Machine-learning estimates, not calculations

crystal; theory; remark; interface separation energy [J/m^2]
MgBr2 (0001) covered by KMnF3 (111); estimated r2SCAN+rVV10; -; 0.19
Pm-3m ZrRh3(100) on I-42m Cu2CdGeTe4(001); estimated r2SCAN+rVV10; this method failed a lab check: work of separation; 2.64
SrF2 (111) covered by Rh (111); estimated r2SCAN+rVV10; this method failed a lab check: work of separation; 0.61
CaI2 (0001) covered by Li (110); estimated r2SCAN+rVV10; this method failed a lab check: work of separation; 0.21